# Learned estimates of DFT results (not simulated directly)

Ba-Ir-Al compound BaIr3Al4 (P4/mmm, no. 123) | ML-r2SCAN | rigidity modulus: 44 GPa
Y2Ni4IrTe3 (P3m1) | ML-r2SCAN | plasma frequency ωp: 2.7 eV
layered LiNbO2(0001)/orthorhombic Sr2Ta2O7(010) heterojunction | ML-r²SCAN+rVV10 with HSE06 band edges | valence band offset (LiNbO2 relative to Sr2Ta2O7): 4.0 eV
glassy SiO2-Y2O3-Al2O3 (molar ratio 66.7:22:11.3) | ML-r²SCAN+rVV10 (remark: a learned potential made the glass) | density ρ: 3.5 g/cm³
glassy SiO2-CaO-TiO2 (molar ratio 57:38:5) | ML-r²SCAN with HSE06's shift (remark: a learned potential made the glass; this method failed a lab check) | predicted Tauc gap: 4.8 eV
LaAl0.5Lu0.5O3/KTaO3 heterojunction, strained to LSAT (001) | an ML model of a dielectric-dependent hybrid + SOC (remark: this method failed a lab check) | conduction band offset (KTaO3 relative to LaAl0.5Lu0.5O3): -3.2 eV
Zr30In5CBi18 (P-31m, no. 162), (10-10)-oriented surface | ML-PBEsol | WF: 4.1 eV
largely disordered BeCr–a-HfO2 interface, with 7 interfacial O atoms per nm² | ML-r2SCAN (remark: a learned potential made the glass; this method failed a lab check) | metal gate effective work function: 4.2 eV
VCr7As8F8 (Pc, no. 7) | ML-r²SCAN+rVV10 | heat of formation: -1.5 eV per atom
Al2CS (P-4m2, no. 115), Co replacing Al, in the growth limit that most favours this defect | ML-r²SCAN with HSE06 band edges (remark: further charges may be stable) | E_form (EF at midgap): 2.6 eV
F-43m CuCl(110) on Fm-3m Mg2Si(110), fit 2 | ML-r²SCAN+rVV10 with HSE06 band edges | valence band offset (CuCl relative to Mg2Si): -1.2 eV
orthorhombic ZnCl2, (310)-oriented surface | ML-r²SCAN+rVV10 | valence band maximum below the vacuum level: 7.7 eV
R-3m RbErO2(0001) on P42/mbc PdSe(001) | ML-r²SCAN+rVV10 (remark: this method failed a lab check) | ideal work of separation: 0.5 J/m^2
Mn-Re-Tc compound Mn2ReTc (Fm-3m, no. 225), (110)-oriented surface | ML-PBEsol | WF: 4.9 eV
GdWB4 (Pbam), (041) surface | ML-r2SCAN | surface energy per unit area: 2.5 J/m^2
CaVHSiO4 (C2/c, no. 15) | ML-r²SCAN+U, with HSE06's ε∞ | static k value: 11